# Properties predicted by machine learning for possibly hypothetical materials

## Ga<sub>2</sub>In<sub>4</sub>Sc<sub>2</sub>Lu (Cmmm, orthorhombic)
ML-r²SCAN, quasi-harmonic to first order results
α<sub>V</sub>/3 at room temperature (r2SCAN): 15.2 10⁻⁶/K

## VK<sub>2</sub>RbO<sub>4</sub> (I-42m, tetragonal), Na<sub>K</sub>
ML-r²SCAN with HSE06 band edges results
remark: further charges may be stable
(1+/0) level relative to the valence band maximum: 0.89 eV

## amorphous Ge38Se39Nb23
ML-r²SCAN with HSE06's shift results
remark: a learned potential made the glass; this method failed a lab check
predicted Tauc optical gap: 1.31 eV

## AlAu on amorphous SiO2
ML-DFT-r2SCAN results
remark: a learned potential made the glass; this method failed a lab check
effective workfunction Φ<sub>eff</sub>: 4.17 eV